Estimated by a model fitted to DFT

Formula & Functional & Remark & Work of separation [J/m²] \\
\hline
cubic LaSe(100)/tetragonal InGaSb₂(112) [zincblende (110)] interface & ML-r²SCAN+rVV10 & this method failed a lab check: work of separation & 1 \\
CsCl-type VTc(110)/bcc Cs(100) interface & ML-r²SCAN+rVV10 & - & 1.1 \\
trigonal SiTe₂(01-11)/orthorhombic Na₂S₅(011) interface & ML-r²SCAN+rVV10 & this method failed a lab check: work of separation & 0.3 \\
Pnma Nb2C(100) on Pm-3m MgAu(110) & ML-r²SCAN+rVV10 & - & 2.4 \\
tetragonal Cu₂ZnSiTe₄(001)/orthorhombic Rh₂S₃(100) interface & ML-r²SCAN+rVV10 & - & 1 \\
P-Ti₃AlC(111)/cubic Ti₂C(111) interface & ML-r²SCAN+rVV10 & - & 6.1 \\
A15 Cr₃Si(100)/trigonal Te(10-10) interface & ML-r²SCAN+rVV10 & this method failed a lab check: work of separation & 2.5 \\
C49 ZrSi₂(010)/cubic BaF₂(110) interface & ML-r²SCAN+rVV10 & this method failed a lab check: work of separation & 0.8 \\